Crystal, Symmetry, Theory, Remark, Estimated SOC-corrected minimum direct gap [eV]
Sr7GaAg7Bi8Se21S3, P2_1/m, ML-HSE, -, 0.81
Bi2Zr3O9, P6_3/m, ML-HSE, -, 3.88
Sc2NiPtSb2, Pm, ML-r²SCAN, -, 0.51
Cs4Ga2S5, P1, ML-r2SCAN+rVV10, -, 3.24
MgTaVO6, P4_2nm, ML-r²SCAN, -, 1.39
CsErTa6Cl18, P-31c, ML-r2SCAN+rVV10, 4f levels left out, 1.29
NaSbMg2F8, I422, ML-r²SCAN, -, 5.05
SiTeN2O8, Pmmn, ML-HSE, -, 4.25
KC4O3N2H4Cl, P-1, ML-HSE, -, 4.65
C9H6VTaO, P2_1/c, ML-r2SCAN+rVV10, -, 1.74
BaCaOTe, P4/nmm, ML-r2SCAN+rVV10, -, 2.05
La3Au3Te4, F-43m, ML-r²SCAN, -, 0.84
KLaGe4Te5Se, P-31c, ML-r2SCAN+rVV10, -, 1.06
CaGe4O9, P321, ML-GW (G₀W₀@r2SCAN), -, 6.18
C7H8Br2Pt, C2/c, ML-r2SCAN+rVV10, -, 2.20
TlSmAs2Se6, P2_1, ML-r2SCAN+rVV10, 4f levels left out, 1.20
K3GdBr6, Cmce, ML-r2SCAN+rVV10, -, 3.37
Bi2OS2, Cmc2_1, ML-r²SCAN, -, 1.12
K6NbAs3O, P2_13, ML-GW (G₀W₀@r2SCAN), -, 2.38
Fr2YAcF8, I-4m2, ML-HSE, -, 7.87
RbCaBiBr6, P312, ML-r2SCAN+rVV10, -, 2.82
Sr4PbSe5, I4, ML-HSE, -, 2.77
Bi2OSe2, P6/mmm, ML-r²SCAN, -, 0.42
MgMoTe3O12, P2, ML-HSE, -, 2.52
Fr2CsYBr6, Cm, ML-HSE, -, 5.19
Rb2KIn3Sb2, R-3m, ML-HSE, -, 0.77
Tl5PS4Cl2, Pna21, ML-r2SCAN+rVV10, -, 2.03
CsKBa2F6, P2/m, ML-r²SCAN, -, 6.47
Cs4TlI5, I4, ML-HSE, -, 3.97
Cs3KAu2H6, P-3m1, ML-r2SCAN+rVV10, -, 2.34
CdHf(AsO4)2, I-4m2, ML-HSE, -, 5.12
Rb6Ta2Po6SeS, I-42m, ML-HSE, -, 1.33